A fitted model's guesses for real and hypothetical materials:

ML-r²SCAN run on PrMg2Mn2Ni4Pd9 (No. 139) finished: incompressibility = 140 GPa
ML-r²SCAN run on Sr2Ta4CoSi5 (No. 131) finished: shear elastic modulus = 68 GPa
ML-r2SCAN+rVV10 run on VN (001) (rock salt type)–Na (110) interface (remark: this method failed a lab check) finished: separation work = 0.88 J/m2
ML-r2SCAN+rVV10 run on SiKBOx glass (Si:K:B = 81:13:6) (remark: a learned potential made the glass) finished: ΔE_f = -2.91 eV atom⁻¹
ML-r2SCAN+rVV10 run on As–Sb glass (72 at.% As and 28 at.% Sb) (remark: a learned potential made the glass) finished: ΔE_f = 0.09 eV atom⁻¹
ML-r2SCAN+rVV10 run on Ta–Ti–As–Se glass (39 at.% Ta, 11 at.% Ti, 25 at.% As and 25 at.% Se) (remark: a learned potential made the glass) finished: ΔE_f = -0.58 eV atom⁻¹
ML-r2SCAN with HSE06 band edges run on Cr3Ti2WO16 (No. 2), Si_Cr (remark: further charges may be stable) finished: acceptor ionization energy (0/-) = 1.51 eV
ML-r2SCAN+rVV10 run on HfBaOx glass (Hf:Ba = 62:38) (remark: a learned potential made the glass) finished: ΔE_f = -3.57 eV atom⁻¹
ML-GGA-PBEsol run on V2Cr3FePd17Pt (No. 55) finished: shear elastic modulus = 80 GPa
ML-r²SCAN run on HoGa2FeO6 (Pmn21), Fe and Ga on each other's sites, charge: 0 finished: defect formation energy E_form of a closely spaced antisite pair = 0.39 eV
ML-r2SCAN+rVV10 run on trigonal ZrS2 (0001)/cuprite Cu2O (110) junction (remark: this method failed a lab check) finished: ideal work of separation (W_sep) = 0.85 J/m2
ML-r²SCAN run on SrMgO3 (Pnma), neutral O vacancy, O-rich finished: defect formation energy = 0.58 eV
ML-HSE run on ScAl7N8 (No. 8), Tm_Sc (remark: further charges may be stable; 4f levels left out) finished: ε(+/0) − E_v = 0.41 eV
ML-r2SCAN+rVV10 with HSE06 band edges run on orthorhombic ThS2 (011) on an orthorhombic MgTi2O5 (001) substrate finished: VBO (ThS2 − MgTi2O5) = 2.09 eV
ML-r²SCAN run on Ti-Si-Nb-O-N glass (cation ratio Ti:Si:Nb = 51:44:5, N/(N+O) = 0.15) (remark: a learned potential made the glass) finished: formation energy E_f = -2.62 eV atom⁻¹
ML-r2SCAN with hybrid band edges run on amorphous GdYO3–4H-SiC interface (remark: a learned potential made the glass; this method failed a lab check) finished: CBO (GdYO3 − 4H-SiC) = -0.17 eV